Estimates, from a fitted model

# ML-estimated static dielectric constant; ML-estimated volume per atom [Å^3]; ML-estimated thermal conductivity [W/mK]
Nb3NdBa3O12 43, 14.63, 1.02
Y<sub>4</sub>HgSi<sub>5</sub>O<sub>17</sub> (space group P2<sub>1</sub>/m, no. 11) 10, 12.70, 2.87
Cs<sub>2</sub>SrC<sub>2</sub>O<sub>6</sub> 6.9, 17.37, 1.03
Ce<sub>0.89</sub>Eu<sub>0.11</sub>O<sub>1.925</sub> (cerium europium oxide) 24, 13.50, 7.1
FeBa<sub>2</sub>Ge<sub>2</sub>O<sub>7</sub> 10, 16.40, 2.10
CaCuVHO5 11, 11.34, 2.48
CaTi<sub>2</sub>PbO<sub>6</sub> (calcium titanium lead oxide) 410, 12.01, 2.33
Zr<sub>3</sub>SnO<sub>8</sub> (zirconium tin oxide) 22, 11.54, 5.1